Surrogate-model predictions

Q: What does surrogate r2SCAN+rVV10 give for AuSn₄(110) [Ccce] on a GaN(110) [F4̄3m] substrate (remark: this method failed a lab check: work of separation)?
A: The work of separation per unit area is 1.3 J/m^2.

Q: What does surrogate r2SCAN+rVV10 give for Pm(0001) [P6₃/mmc] on an As₂Te₃(100) [C2/m] substrate (remark: this method failed a lab check: work of separation)?
A: The work of separation per unit area is 2.4 J/m^2.